Calculated results with some random noise added

Task: estimate the approximate r2SCAN result for germanium migration by the interstitial mechanism in ZnO (P63mc) (wurtzite, charge +4) (remark: In r2SCAN a form with the displaced host atom further from the guest, or the host further rearranged, lies up to 0.5 eV below the lowest compact form).
Answer: energy barrier for diffusion (excluding formation) (within the (0 0 1) plane) 1.5 eV

Q: What does approximate HSE06 give for substitutional Bi on the Si sublattice diffusing with a Si vacancy in the -2 charge state in 4H-SiC (unpaired electrons: 1)?
A: The migration barrier (within the (0 0 1) plane) is 3.41 eV.